1. orthorhombic PbV16Ca7O48(011) slab [No. 69]: ML-r2SCAN surface energy 0.56 J/m2
2. tetragonal pentamolybdenum trisilicide [No. 140], Mo vacancy hopping, path: the easiest: ML-r2SCAN on a learned potential's paths migration barrier 1.98 eV
3. rhombohedral La2CaGeO6 [No. 148], point defect Pb_{La}, in the growth environment that most promotes this defect: ML-r2SCAN with HSE06 band edges (remark: further charges may be stable) formation energy with Fermi level in mid gap 0.31 eV
4. La2V5Al5 [Pmmm]: ML-r2SCAN estimated band gap 0.00 eV
5. monoclinic MgZn3O4 [No. 8], point defect H_{i}: ML-DD-RSH-CAM (remark: further charges may be stable) transition level above valence band (0/-1) 4.96 eV
6. orthorhombic Pt2MnGe(130) slab [No. 63]: ML-r2SCAN work function 4.73 eV
7. trigonal tellurium trioxide [No. 164]: ML-r2SCAN energy of formation -0.85 eV/atom
8. GdVO4(110) covered by FePd(001): ML-r2SCAN+rVV10 with HSE06 band edges (remark: this method failed a lab check; 4f levels left out) electron barrier 0.52 eV